These calculated values have been blurred a little, so none is exact

monoclinic HfO2, (Sr_Hf + Cu_i) complex by approximate HSE (remark: the host may rearrange around Sr_Hf–Cu_i(-3)) → transition level above valence band (-1/-3) 5 eV